A fitted model's guesses for possibly hypothetical materials (not simulated directly)

Calculations on PdCoO₂ (011̄5)/CuGaS₂ (103) with ML-r²SCAN+rVV10 yield a shortest interfacial contact distance of 1.90 Å.

With ML-r²SCAN+rVV10, we obtain for BaF₂ (110)/LaOF (100) a shortest interfacial contact distance of 2.51 Å.